# Machine-learning estimates for possibly hypothetical materials (not first-principles results)

Calculations on PbBr2(100) (Pnma) grown on InNbO4(11-1) (P2/c) with ML-r2SCAN+rVV10 with HSE06 band edges yield a valence offset (film less substrate) of 1.18 eV.